Estimates for ideal, clean interfaces

V$_{3}$Sn(100) (Pm$\bar{3}$n) grown on NaLuS$_{2}$(10$\bar{1}$4) (R$\bar{3}$m) by surrogate r2SCAN+rVV10 (remark: this method failed a lab check: work of separation) → work of separation 1.17 J/m²
Mo$_{3}$Te$_{4}$(10$\bar{1}$1) (R$\bar{3}$) grown on RuO$_{2}$(110) (P4$_{2}$/mnm) by surrogate r2SCAN+rVV10 → work of separation 0.86 J/m²